{"compound": "Cu2Mg5Au5", "space_group": "No. 12", "method": "ML-r2SCAN", "spin-orbit-corrected cohesive energy E_coh [eV atom⁻¹]": 3.3}
{"compound": "Ca3UIr8", "space_group": "No. 156", "method": "ML-r2SCAN", "spin-orbit-corrected cohesive energy E_coh [eV atom⁻¹]": 5.8}
{"compound": "CsSrTi", "space_group": "No. 129", "method": "ML-r²SCAN+rVV10", "spin-orbit-corrected cohesive energy E_coh [eV atom⁻¹]": 2.5}
{"compound": "Pu5Ga3Co2Cu12Ag8", "space_group": "No. 65", "method": "ML-r2SCAN", "spin-orbit-corrected cohesive energy E_coh [eV atom⁻¹]": 3.6}
{"compound": "Ca2Cu2SbBi", "space_group": "P-6m2", "method": "ML-r2SCAN", "spin-orbit-corrected cohesive energy E_coh [eV atom⁻¹]": 3.3}
{"compound": "PdTl", "space_group": "No. 14", "method": "ML-r2SCAN", "spin-orbit-corrected cohesive energy E_coh [eV atom⁻¹]": 3.0}
{"compound": "C14H10HgN6Se2", "space_group": "No. 15", "method": "ML-r²SCAN+rVV10", "spin-orbit-corrected cohesive energy E_coh [eV atom⁻¹]": 4.9}
{"compound": "Ni7Mo5", "space_group": "No. 12", "method": "ML-r2SCAN", "spin-orbit-corrected cohesive energy E_coh [eV atom⁻¹]": 5.0}
{"compound": "YAgSn2", "space_group": "No. 123", "method": "ML-r2SCAN", "spin-orbit-corrected cohesive energy E_coh [eV atom⁻¹]": 3.7}
{"compound": "PtZr6Sb", "space_group": "No. 187", "method": "ML-r2SCAN", "spin-orbit-corrected cohesive energy E_coh [eV atom⁻¹]": 5.7}
{"compound": "LaBi2O4Cl", "space_group": "No. 62", "method": "ML-r2SCAN", "spin-orbit-corrected cohesive energy E_coh [eV atom⁻¹]": 4.5}
{"compound": "Ta4Rh5Al", "space_group": "No. 47", "method": "ML-r2SCAN", "spin-orbit-corrected cohesive energy E_coh [eV atom⁻¹]": 6.6}
{"compound": "Ca2Pt4Tl3Au", "space_group": "No. 115", "method": "ML-r2SCAN", "spin-orbit-corrected cohesive energy E_coh [eV atom⁻¹]": 3.8}
{"compound": "Rb2Yb2Si2BiBO11", "space_group": "P1", "method": "ML-r2SCAN", "spin-orbit-corrected cohesive energy E_coh [eV atom⁻¹]": 5.6}
{"compound": "Sc20Si5Ag4Ir6Rh5", "space_group": "No. 12", "method": "ML-r2SCAN", "spin-orbit-corrected cohesive energy E_coh [eV atom⁻¹]": 5.3}
{"compound": "Sc3AuGa3Ge2", "space_group": "No. 8", "method": "ML-r2SCAN", "spin-orbit-corrected cohesive energy E_coh [eV atom⁻¹]": 4.1}
{"compound": "Sc4RhCo2Ga", "space_group": "No. 166", "method": "ML-r2SCAN", "spin-orbit-corrected cohesive energy E_coh [eV atom⁻¹]": 4.8}
{"compound": "Ta4SnC3", "space_group": "No. 194", "method": "ML-r2SCAN", "spin-orbit-corrected cohesive energy E_coh [eV atom⁻¹]": 7.5}
{"compound": "LiTl3Cl6", "space_group": "No. 14", "method": "ML-r²SCAN+rVV10", "spin-orbit-corrected cohesive energy E_coh [eV atom⁻¹]": 2.7}
{"compound": "Ba21Sr3Sn8O8", "space_group": "No. 58", "method": "ML-r²SCAN+rVV10", "spin-orbit-corrected cohesive energy E_coh [eV atom⁻¹]": 4.1}
{"compound": "La2YGa6Si12Au3", "space_group": "No. 156", "method": "ML-r2SCAN", "spin-orbit-corrected cohesive energy E_coh [eV atom⁻¹]": 4.3}
{"compound": "TiMnNb2Co2", "space_group": "No. 140", "method": "ML-r²SCAN+rVV10", "spin-orbit-corrected cohesive energy E_coh [eV atom⁻¹]": 5.3}
{"compound": "La2Ag4Zr3Al", "space_group": "No. 115", "method": "ML-r2SCAN", "spin-orbit-corrected cohesive energy E_coh [eV atom⁻¹]": 4.1}
{"compound": "Mg3RhAl3Ge2", "space_group": "No. 156", "method": "ML-r2SCAN", "spin-orbit-corrected cohesive energy E_coh [eV atom⁻¹]": 3.6}